Neural-network predictions for materials that may not exist:

[ML-r²SCAN+rVV10] monoclinic CsRbHgBr4 (space group P2/m): predicted band gap = 2.68 eV
[ML-r²SCAN+rVV10] BaCl2(001) (Pnma) on YF3(010) (Pnma) (remark: this method failed a lab check): work of separation = 0.45 J/m²
[ML-DFT (r2SCAN)] monoclinic barium thiosilicate (space group P2/c): predicted band gap = 3.45 eV
[ML-DFT (r2SCAN)] monoclinic PBrO4 (space group C2/c): predicted band gap = 3.15 eV
[ML-hybrid DFT (HSE06)] ScSb (space group F-43m), (210) surface, from the bulk band edges: ionization potential = 5.33 eV
[ML-r²SCAN+rVV10] rhombohedral Gd3Si8Hg (space group R3m): shear modulus = 45.8 GPa
[ML-DFT (r2SCAN)] orthorhombic Co2Hf2Sn2O9 (space group Pbam): shear modulus = 47.2 GPa
[ML-HSE06 with spin–orbit coupling] ZnS/ZnSe0.125S0.875 heterostructure, pseudomorphic on In0.8125Al0.1875P(110) (remark: this method failed a lab check): electron barrier from the first layer into the second = 0.00 eV
[ML-r²SCAN with HSE06 band edges] LaC2/Si(110) (remark: this method failed a lab check): electron barrier = 0.45 eV
[ML-r²SCAN with HSE06 band edges] hexagonal gallium antimonide (space group P63mc), Se_{Sb} defect, at the allowed chemical potentials that minimize its formation energy (remark: further charges may be stable): formation energy with Fermi level in mid gap = 0.93 eV
[ML-DFT (r2SCAN)] hexagonal Zn3Ga3Sn (space group P63/mmc): plasma frequency = 6.86 eV
[ML-DFT (r2SCAN)] Hf8Th12TcGe3O48 (space group P-1): shear modulus = 87 GPa